Surrogate-model predictions

When a Fe atom occupying a Hf site beside substitutional Fe on the Hf sublattice in monoclinic HfO2 (space group P21/c) is calculated with ML-estimated HSE06, the binding energy (positive if they attract) (Fe_Hf(+1) + Fe_Hf(+1) → Fe_Hf–Fe_Hf(+2)) is -0.13 eV.
We ran estimated HSE06 on phosphorus substituting for silicon paired with the silicon vacancy in 4H-SiC (remark: shallow levels aren't counted) and found that its ε(0/-1) above the valence band maximum is 1.85 eV.
We ran ML-HSE06 on the Cl_O-N_i pair in theta-Al2O3 (space group C2/m) and found that its binding energy (Fermi level at mid-gap) is 0.94 eV.
When interstitial Cu next to interstitial N in wurtzite GaN is calculated with ML-estimated HSE06 (remark: shallow levels aren't counted), the +2/+1 ionization level above the VBM is 1.1 eV.